Estimates for ideal, clean interfaces

Task: estimate the surrogate r2SCAN+rVV10 result for Fm-3m Co2MnSi(110) on Cmc21 Bi2SiO5(100) (remark: this method failed a lab check: work of separation).
Answer: work per unit area to separate the interface into two free surfaces 1.75 J m⁻²

Task: estimate the surrogate r2SCAN+rVV10 result for hexagonal Zr$_{3}$Al$_{3}$C$_{5}$(0001) grown on L10 NbIr(100).
Answer: work per unit area to separate the interface into two free surfaces 4.26 J m⁻²

Q: What does surrogate r2SCAN+rVV10 give for perovskite GdScO$_{3}$(110) grown on Ruddlesden-Popper Ca$_{3}$Ti$_{2}$O$_{7}$(110)?
A: The work per unit area to separate the interface into two free surfaces is 2.42 J m⁻².

Task: estimate the surrogate r2SCAN+rVV10 result for cubic YZn(100) grown on trigonal La$_{2}$O$_{2}$S(01$\bar{1}$1) (remark: this method failed a lab check: work of separation).
Answer: work per unit area to separate the interface into two free surfaces 1.27 J m⁻²

Q: What does surrogate r2SCAN+rVV10 give for cubic LaPb$_{3}$(111) grown on trigonal La$_{2}$O$_{2}$Se(0001) (remark: this method failed a lab check: work of separation)?
A: The work per unit area to separate the interface into two free surfaces is 0.9 J m⁻².

Q: What does surrogate r2SCAN+rVV10 give for tetragonal FeNi(001) grown on hexagonal Dy(0001)?
A: The work per unit area to separate the interface into two free surfaces is 3.37 J m⁻².

Q: What does surrogate r2SCAN+rVV10 give for P4/mmm TaRu(111) on Immm Sr2PdO3(001) (remark: this method failed a lab check: work of separation)?
A: The work per unit area to separate the interface into two free surfaces is 2.86 J m⁻².

Task: estimate the surrogate r2SCAN+rVV10 result for tetragonal TiH$_{2}$(101) grown on tetragonal Pb$_{2}$ZrTiO$_{6}$(100) [perovskite (110)] (remark: this method failed a lab check: work of separation).
Answer: work per unit area to separate the interface into two free surfaces 1.33 J m⁻²

Task: estimate the surrogate r2SCAN+rVV10 result for Pm-3m BaMoO3(110) on P-4m2 InGaP2(100) [zincblende (110)] (remark: this method failed a lab check: work of separation).
Answer: work per unit area to separate the interface into two free surfaces 1.31 J m⁻²

Q: What does surrogate r2SCAN+rVV10 give for C15 YRh$_{2}$(100) grown on cubic KMgF$_{3}$(100) (remark: this method failed a lab check: work of separation)?
A: The work per unit area to separate the interface into two free surfaces is 0.91 J m⁻².

Task: estimate the surrogate r2SCAN+rVV10 result for bcc Nb(100) grown on tetragonal Ti$_{5}$Se$_{4}$(100).
Answer: work per unit area to separate the interface into two free surfaces 2.34 J m⁻²

Task: estimate the surrogate r2SCAN+rVV10 result for Fm-3m Pt(100) on Fm-3m Na2O(110) (remark: this method failed a lab check: work of separation).
Answer: work per unit area to separate the interface into two free surfaces 1.96 J m⁻²